The following values are all machine-learning estimates of the named functional's results, rather than calculations or measurements. Some random noise has been added.

The value we adopt for the ML-r2SCAN work of separation of Sn(100) on LaOBr(001) (matlockite structure) with an amount of B equivalent to 1.08 ML between them (remark: not checked against measurements) is about 0.10 J/m².
For the relaxed work of separation (impurity left on the energetically preferred surface) for the Pt(001)/baddeleyite-type HfO2(-111) junction incorporating 4.6 B atoms per square nanometre (remark: this method failed a lab check: a work of adhesion's change between two substrates), the ML-r2SCAN+rVV10 value is about 1.61 J/m2.
For the interfacial work of separation of Ir(111) in contact with OsO2(110) (rutile structure) across an interface containing an amount of S equivalent to 0.60 ML (remark: not checked against measurements), ML-r2SCAN yields 0.94 J/m².
Note on the Rh(001)/bixbyite-type In2O3(110) boundary decorated with 6.9 atoms of S per square nanometre (remark: not checked against measurements): relaxed work of separation (impurity left on the energetically preferred surface) with ML-r2SCAN is 0.21 J/m2.
For a film of Ba(110) on bixbyite-type Sc2O3(110) with 1/2 ML of S at the interface (remark: not checked against measurements), ML-r2SCAN gives the relaxed separation work as 0.8 J/m².
This section concerns Ag(111) on MoO2(010) (tugarinovite structure) with C impurities at 9.3e14 cm⁻² trapped beneath the film (remark: this method has passed no lab check, and failed one on pairs that react), whose relaxed work of separation (cost per unit area of detaching the film, with the impurity on the more favourable face) in ML-r2SCAN+rVV10 is about 0.3 J/m2.
The ML-r2SCAN+rVV10 prediction for the relaxed separation energy per unit area of the Ta(110)/Al2O3(11-20) (corundum structure) junction incorporating N at an areal density of 14.1 nm^-2 (remark: this method failed a lab check: a work of adhesion's change between two substrates) is about 2.0 J/m2.
With the ML-r2SCAN functional, the interfacial work of separation (both surfaces relaxed, impurity retained by the one that binds it more strongly) for AgMg(110) on rhombohedral MoB2-type MoB2(10-14) with C impurities at 6.4e14 cm⁻² trapped beneath the film (remark: not checked against measurements) works out to 2.4 J/m².
For the Cu(001)/MoB(112) (α-MoB structure) interface with an amount of Cr equivalent to 0.62 ML (remark: this method has passed no lab check, and failed one on pairs that react), the ML-r2SCAN+rVV10 work of separation is about 3.9 J/m².
The ML-r2SCAN+rVV10 data give the interfacial work of separation for a film of Cu(001) on rock salt-type TaN(001) with F at an areal density of 12.5 nm^-2 at the interface (remark: this method has passed no lab check, and failed one on pairs that react) as about 1.0 J/m².
According to ML-r2SCAN, the relaxed work of separation for Ga(010) on WSi2(001) (molybdenum disilicide structure) with 6.5e14 atoms/cm² of H where the two meet (remark: not checked against measurements) equals 1.7 J/m2.
ML-r2SCAN | the Ga(010)-on-Y2O3(110) (bixbyite structure) interface carrying H at 1.12 monolayer coverage (remark: not checked against measurements) | interfacial work of separation | 0.8 J/m²
Checked the ML-r2SCAN relaxed separation work for Li(110) on ZrN(001) (rock salt structure) with 1/4 ML of Cr between them (remark: not checked against measurements) and got about 1.88 J/m2.
Density functional theory with ML-r2SCAN+rVV10 puts the relaxed work of adhesion for the interface between Mo(110) and B-ended TiB2(0001) (aluminium diboride structure) containing 3.9e14 Cl atoms per square centimetre (remark: this method has passed no lab check, and failed one on pairs that react) at 1.4 J/m2.
With exchange and correlation described by ML-r2SCAN, the work of adhesion (energy per area to part the interface into relaxed surfaces, leaving the impurity where the energy is lower) for an interface holding F impurities at 9.9e14 cm⁻² between Cu(111) and rutile-type RuO2(100) (remark: not checked against measurements) is 0.85 J/m2.
For the Ta(110)/HfO2(101) (tetragonal zirconia structure) interface with 13.4 atoms/nm² of H (remark: this method failed a lab check: a work of adhesion's change between two substrates), the ML-r2SCAN+rVV10 relaxed adhesion energy (work per area to split the interface, minimized over which surface keeps the impurity) is 0.7 J/m².
Property: relaxed separation energy per unit area; system: the TiN(001)/rhombohedral perovskite-type LaAlO3(11-20) boundary decorated with N at 0.44 monolayer coverage (remark: not checked against measurements); ML-r2SCAN value: about 0.16 J/m2.
Method: ML-r2SCAN; property: relaxed film-substrate work of separation; structure: the Li(110)/ζ-Fe2N-type Mo2C(111) stack with H impurities at 6.1e14 cm⁻² between the layers (remark: not checked against measurements); value: 2.3 J/m².
